{"formula": "SrSiO3 (10-1) [C2/c]/Xe (111) [Fm-3m] interface", "xc": "ML-r²SCAN+rVV10 with HSE06 band edges", "conduction offset (film less substrate) [eV]": -0.60}
{"formula": "P-3m1 La2O2S(0001) on P63mc AlN(11-20)", "xc": "ML-r²SCAN+rVV10 with HSE06 band edges", "conduction offset (film less substrate) [eV]": -1.78}
{"formula": "TiO2 (112) [I4_1/amd]/CdTe (110) [F-43m] interface", "xc": "ML-r²SCAN+rVV10 with HSE06 band edges", "conduction offset (film less substrate) [eV]": -0.69}
{"formula": "Pr2O3 (0001) [P-3m1]/C (100) [Fd-3m] interface", "xc": "ML-r²SCAN+rVV10 with HSE06 band edges", "remark": "4f levels left out", "conduction offset (film less substrate) [eV]": -1.95}
{"formula": "LiBr (100) [Fm-3m]/BaS3 (001) [P-42_1m] interface", "xc": "ML-r²SCAN+rVV10 with HSE06 band edges", "conduction offset (film less substrate) [eV]": 3.20}
{"formula": "TbPO4 (100) [I4_1/amd]/CuGaS2 (101) [I-42d] interface", "xc": "ML-r²SCAN+rVV10 with HSE06 band edges", "remark": "4f levels left out", "conduction offset (film less substrate) [eV]": 2.42}
{"formula": "C (100) [Fd-3m]/AgInS2 (110) [I-42d] interface", "xc": "ML-r²SCAN+rVV10 with HSE06 band edges", "conduction offset (film less substrate) [eV]": 3.86}
{"formula": "BaSnO3 (110) [Pm-3m]/SrV2O6 (100) [Pnma] interface", "xc": "ML-r²SCAN+rVV10 with HSE06 band edges", "conduction offset (film less substrate) [eV]": 0.23}
{"formula": "SrTe (100) [Fm-3m]/PdP2O6 (010) [Pmna] interface, lattice match 2", "xc": "ML-r²SCAN+rVV10 with HSE06 band edges", "conduction offset (film less substrate) [eV]": 0.47}
{"formula": "MgBr2 (0001) [P-3m1]/BeF2 (10-10) [P3_121] interface", "xc": "ML-r²SCAN+rVV10 with HSE06 band edges", "conduction offset (film less substrate) [eV]": -1.10}
{"formula": "SiO2 (100) [P4_12_12]/Al4C3 (0001) [R-3m] interface", "xc": "ML-r²SCAN+rVV10 with HSE06 band edges", "conduction offset (film less substrate) [eV]": 2.06}
{"formula": "ScPO4 (100) [I4_1/amd]/CaPdF6 (01-12) [R-3] interface", "xc": "ML-r²SCAN+rVV10 with HSE06 band edges", "conduction offset (film less substrate) [eV]": 3.81}
{"formula": "CuAlSe2 (101) [I-42d]/CsCuO (100) [Cmcm] interface", "xc": "ML-r²SCAN+rVV10 with HSE06 band edges", "conduction offset (film less substrate) [eV]": -0.60}
{"formula": "I4/mcm TlInTe2(100) on F-43m GaAs(111)A, fit 2", "xc": "ML-r²SCAN+rVV10 with HSE06 band edges", "conduction offset (film less substrate) [eV]": -0.88}
{"formula": "SiC (110) [F-43m]/Ca5P3O12F (11-20) [P6_3/m] interface", "xc": "ML-r²SCAN+rVV10 with HSE06 band edges", "conduction offset (film less substrate) [eV]": -2.63}
{"formula": "I41/a CaWO4(101) on Pbca HfO2(001)", "xc": "ML-r²SCAN+rVV10 with HSE06 band edges", "conduction offset (film less substrate) [eV]": -0.13}